UOBr4 (I4)
functional: ML-r²SCAN+rVV10
predicted Eg (direct): 1.28 eV

tetragonal Zn₅OSe₄ (I4̄, #82)
functional: ML-r²SCAN+rVV10
predicted Eg (direct): 1.25 eV

orthorhombic Rb₂Rh(NH₃)Cl₅ (Pnma, #62)
functional: ML-HSE06 hybrid DFT
predicted Eg (direct): 3.39 eV

Tl3SbSe3 (P213)
functional: ML-r²SCAN+rVV10
predicted Eg (direct): 1.53 eV